Neither calculated nor measured, every value below is a machine-learned model's estimate of what the named method would find. Some random noise has been added.

Using ML-estimated DFT-HSE06, we find that the pairing energy (positive means attraction) for neutral defects for the (Se_N + Au_Al) complex in 2H-aluminium nitride is about 4.8 eV.
Checked the ML-estimated DFT-HSE06 binding energy (positive if they attract) (between neutral defects) for a Ge vacancy defect next to substitutional Na on the Ge site (v_Ge–Na_Ge) in tetragonal germanium(IV) oxide and got -0.4 eV.
The predicted work of separation (relaxed, with the impurity staying on whichever surface gives the lower energy) for Pt(111) on MgAl2O4(001) with H at a coverage of 1.33 ML between them (remark: this method failed a lab check: a work of adhesion's change between two substrates), using ML-estimated r2SCAN+rVV10, is about 0.7 J m-2.
At the ML-estimated DFT-HSE06 level, the cumulative binding energy for a vacant site bordered by two Ge and two C in substitutional positions in diamond cubic silicon (Fd-3m) (remark: all defects neutral) is 2.0 eV.
For a system consisting of Ag_Si-Mo_i in Si, the ML-estimated DFT-HSE06 binding energy (positive if they attract) (between neutral defects) is 2.0 eV.
Checked the ML-estimated DFT-r2SCAN interfacial segregation energy (energy at the preferred interface site, taking the semiconductor interior as zero) for the S_i defect sitting between the Ta0.6Si0.4O2.3 film and the Si(001) surface (remark: an idealized interface; a learned potential made the glass) and got about -1.5 eV.
System: a single F interstitial added to a complex of one vacancy and four Se on adjoining lattice sites in α-Ge; functional: ML-estimated DFT-HSE06; neutral-interstitial binding energy: 1.2 eV.
The ML-estimated DFT-r2SCAN prediction for the film-substrate work of separation (including relaxation, with the impurity remaining on the surface where it is more stable) of the interface between Ru(0001) and Al2SiO5(001) containing 6.5e14 atoms/cm² of P (remark: not checked against measurements) is about 0.68 J m-2.
As for N at an interstitial site at the interface of Si(110) with an overlayer of MoN (remark: an idealized interface), the segregation energy (best interface site versus semiconductor bulk, negative values favour pile-up) with ML-estimated DFT-r2SCAN comes out at -2.1 eV.
With ML-estimated DFT-r2SCAN, the relaxed interfacial work of separation for a film of Pb(001) on Ti-terminated Ti2AlC(0001) with 1.50 ML of B at the interface (remark: not checked against measurements) is about 1.5 J m-2.
Evaluating the interstitial trapping energy for an interstitial vanadium atom bound to a monovacancy with four Mg substituted in its first shell in Si-I (remark: all defects neutral) with ML-estimated DFT-HSE06 gives 2.4 eV.
The ML-estimated DFT-r2SCAN number for the energy of segregation (dopant at the optimal interface site minus dopant in the semiconductor) of interstitial Co at the plane of contact between HfO2 and Si3Ge(001) (remark: an idealized interface; a learned potential made the glass) is about -1.0 eV.
